KInS1.7Ag0.3's room-temperature ML-estimated band gap E_g is 2.58 electronvolts.

Cs3Na12Sn2P3O19's room-temperature ML-estimated band gap E_g is 4.19 electronvolts.